These calculated values have been blurred a little, so none is exact

| Compound | Symmetry | Case | Theory | Remark | Migration barrier Em in the [0 0 1] direction [eV] |
|---|---|---|---|---|---|
| rutile titanium dioxide | #136 | interstitial Ge diffusion, 4+ charge state | approximate HSE06 | The test that the top is a first-order saddle didn't settle | 0.27 |